Q: What does ML-r2SCAN give for ScSb3Se3O3 (R3) (at 300 K)?
A: The κL (isotopically pure) is 1.76 W/(m K).